{"formula": "Ac3KO6", "sg": "P2/m, no. 10", "xc": "ML-DFT-HSE06", "high-frequency relative permittivity": 3.4}